# Values estimated by a neural network for materials that may not exist

Calculations on a nitrogen dopant on an oxygen site (N_O) in monoclinic ZnMg5O6 (space group C2/m) with ML-r²SCAN with HSE06 band edges (remark: further charges may be stable) yield a (0/+) thermodynamic transition level above the valence band edge of 1.1 eV.
With ML-r²SCAN+rVV10, we obtain for WC(10-11) with a SrTe(100) overlayer (remark: this method failed a lab check) an interfacial work of separation of 1.4 J/m2.